Machine-learning estimates for real and hypothetical materials (not simulated directly)

## cubic LiCl (100)/hexagonal MgMoN₂ (101̄2) interface
ML-r2SCAN+rVV10 with HSE06 band edges results
E_v(LiCl) - E_v(MgMoN₂): -3.9 eV

## BaCaNI (R-3m)
ML-r2SCAN+rVV10 results
bulk modulus B: 46 GPa

## amorphous ZrO₂–largely disordered Hf₃Si interface, with 4.5 O/nm² at the interface
ML-r2SCAN results
remark: a learned potential made the glass
unrelaxed W_sep: 4.1 J m⁻²

## GaAsO₄ (I4₁/amd), point defect V_As
ML-r2SCAN with HSE06 band edges results
remark: further charges may be stable
trap level E_t − E_v (0/−): 2.8 eV

## MnFeZn₄ (C2/m)
ML-r2SCAN results
ΔH_f: 0.0 eV atom⁻¹

## YGaMoO6 (P21)
ML-r2SCAN results
electronic contribution to the dielectric constant from r2SCAN: 4.8

## Sn (100)/VN (001) (rock salt structure)
ML-r2SCAN+rVV10 results
remark: this method failed a lab check
work of separation: 1.0 J m⁻²

## In2Si4O9 (P63/m)
ML-r2SCAN results
shear modulus of elasticity: 45 GPa

## Nd₂MoO₆ (P2₁2₁2₁), point defect Oᵢ, under the most favorable growth conditions for the defect
ML-r2SCAN with HSE06 band edges results
remark: further charges may be stable
defect formation energy at mid-gap: 2.1 eV

## BaSr₂O₃ (Immm)
ML-r2SCAN results
bulk modulus B: 85 GPa

## Si₀.₅₂Ta₀.₂₂La₀.₁₈Al₀.₀₈O₁.₉₈ glass
ML-r2SCAN results
remark: a learned potential made the glass
estimated energy gap including band tails: 4.1 eV

## Ge2SeO (P21/m), O and Se on each other's sites, charge: 0
ML-r2SCAN+rVV10 results
energy cost of swapping two nearby atoms: 1.3 eV

## monolayer BiOBr on ZrC(100)
ML-r2SCAN+rVV10 results
unrelaxed work of adhesion: 0.4 J m⁻²

## Tl₂HgSiS₄(21̄1̄3) surface (R3̄)
ML-r2SCAN+rVV10 results
surface formation energy: 0.3 J m⁻²

## amorphous Ga₀.₇Hf₀.₃O₁.₆₅/Si stack
ML-r2SCAN with hybrid band edges results
remark: a learned potential made the glass; this method failed a lab check
conduction band offset (barrier for electrons): 0.2 eV

## Sc₃MgIr₄(101̄1) surface (R3̄)
ML-r2SCAN results
work function: 3.7 eV

## Pt₃Sn (111)/Ni₂Si (210) (Co2Si structure)
ML-r2SCAN+rVV10 results
remark: this method failed a lab check
work of separation: 3.4 J m⁻²

## Hg2Zn2TeS3 (C2)
ML-r2SCAN+rVV10 results
lattice contribution to the thermal conductivity at 300 K (directional average, single isotope per element, r2SCAN + BTE): 0.8 W/m-K

## amorphous Si72Mg28 oxynitride with 37% N
ML-HSE06 results
remark: a learned potential made the glass
estimated energy gap including band tails: 4.3 eV

## Cs₉K₃AlTl₆F₂₁ (P1̄)
ML-r2SCAN results
m_e*: 1.0 m_e

## Pb (001)/Sr-terminated SrHfO₃ (010) (orthorhombic perovskite structure)
ML-r2SCAN+rVV10 with HSE06 band edges results
electron injection barrier: 2.8 eV

## Hf₂Nb₂Si₄Sb₂TeS (P4mm)
ML-r2SCAN+rVV10 results
bulk modulus B: 112 GPa

## Sb2OS2 (P-1), Ge on Sb's site, in the growth that favours it most
ML-r2SCAN+rVV10 with HSE06 band edges results
remark: further charges may be stable
defect formation energy at mid-gap: 1.1 eV

## Hg₆Te₄Se₃Cl₄O₉ (P1̄)
ML-DD-r2SCANH with spin-orbit coupling results
estimated E_gap: 3.6 eV